We used a machine-learned model to estimate what the named method would give for every value below; these are not calculations or measurements. Some random noise has been added.

For interstitial Au at the buried interface of CuSe2 (relaxed from COD 4105298)-covered Si(001) (remark: an idealized interface), we find the ML-predicted r2SCAN solute segregation energy (energy with the dopant at its preferred interface site less that with it in the semiconductor) to be about -1.9 eV.
Question: For the Ru_i defect next to substitutional N on the Ge site in Ge (Fd-3m), what is the binding energy (energy released when two neutral defects form a neutral pair) in ML-predicted HSE06? Answer: 2.1 eV.
The neutral-pair binding energy for an interstitial Sc atom paired with vanadium at a site normally held by In at nearest-neighbour distance in In0.5Ga0.5As, with In and Ga in alternate (001) planes (the real alloy is mostly random), according to ML-predicted HSE06, is 1.1 eV.
According to ML-predicted r2SCAN, the dopant segregation energy for one Ta atom in an interstitial position at the interface of Ge(110) with an overlayer of Hf5Si3 (Mn5Si3 type) (remark: an idealized interface) equals -4.32 eV.
The predicted relaxed film-substrate work of separation for the Ir(001)/Co2Si-type Ni2Si(210) junction incorporating a sheet density of 1.4e15 H atoms per cm² (remark: this method has passed no lab check, and failed one on pairs that react), using ML-predicted r2SCAN+rVV10, is 2.7 J/m2.
For the pair dissociation energy (energy needed to split the neutral pair into isolated neutral defects) of the nearest-neighbour pair of Re on the Ga sublattice and a single Ag atom replacing Ga in GaP, ML-predicted HSE06 yields 0.4 eV.
